Estimates for ideal, clean interfaces

[ML-estimated r2SCAN+rVV10] BiOF(001) on a ZnGeP2(100) substrate: work of separation = 0.61 J/m²
[ML-estimated r2SCAN+rVV10] F-43m InAs(110) on Fm-3m Li2Se(110): work of separation = 0.99 J/m²
[ML-estimated r2SCAN+rVV10] ScAl3(110) on a Mn2Au(110) substrate: work of separation = 2.5 J/m²
[ML-estimated r2SCAN+rVV10] Nb2AlC(0001) on a Ta4N5(100) substrate: work of separation = 3.84 J/m²
[ML-estimated r2SCAN+rVV10] PdSb2(111) on a Ti2AlC(0001) substrate: work of separation = 3.42 J/m²
[ML-estimated r2SCAN+rVV10] Zn(0001) on a NbRh3(111) substrate: work of separation = 3.23 J/m²
[ML-estimated r2SCAN+rVV10] B6As(01-12) on a Sr2ZnN2(110) substrate: work of separation = 1.97 J/m²
[ML-estimated r2SCAN+rVV10] Ni(111) on La-ended La2SiO5(010) (X1 oxyorthosilicate structure) (remark: this method failed a lab check: a work of adhesion's change between two substrates): work of separation = 1.28 J/m²